Estimates, from a fitted model

# ML-estimated transverse acoustic velocity [km·s⁻¹]; ML-estimated ΔH_f [eV per atom]
Ba0.4Ca0.6SiO3 is 3.47 -3.40
MgTiSb2Pt2 is 2.32 -0.85
Si6N5 [C2/m] is 6.2 -1.04
BiCuSb (bismuth copper antimonide) [P6_3/mmc] is 1.67 -0.01
BaBr3 (barium bromide) is 1.49 -1.98
Nb4GaC3 (niobium gallium carbide) [P6_3/mmc] is 4.20 -0.66
Ti2AlC0.2N0.8 is 5.3 -1.12
Ba2MgSb2 (barium magnesium antimonide) is 1.92 -1.07
ZnGeSb2 is 2.32 -0.08
intermetallic Gd2Ni2Cd is 1.87 -0.37
Ni6Cs7HO10 is 1.68 -1.36
SnCd2GeP4 is 2.66 -0.18
Co5Si3 is 3.64 -0.45
LiCa4Sb3O12 is 3.70 -2.52
LuNi0.91Co0.09Sb (lutetium nickel cobalt antimonide) is 2.58 -0.89
Sr6Ti3W2Se10S6 is 2.24 -1.57
Gd3Mn2Zn26 is 2.51 -0.23
ZrGeMo is 3.39 -0.65
Ir0.686Sb0.9Sn0.294O1.12 is 2.47 -1.04
NdI3O9 is 1.95 -1.07
Ti2AlC0.25N0.75 is 5.3 -1.10
LuNi0.93Co0.07Sb (lutetium nickel cobalt antimonide) is 2.58 -0.89
CuGe (copper germanide) is 2.47 0.00
CoFeO2 (cobalt iron oxide) [Fm-3m] is 3.08 -1.39
Ga4Se3 [Pnnm] is 2.23 -0.59
Si0.06C0.94O2 is 1.92 -1.51
SbAs3S9 is 1.84 -0.13
intermetallic IrPtGa is 2.03 -0.41
MnAl2O2S2 is 3.53 -2.19
intermetallic Ag3Pd5 [Cmmm] is 1.93 -0.05
K0.03Rb0.97Cl is 1.67 -2.25
intermetallic Al2HfYb is 2.59 -0.42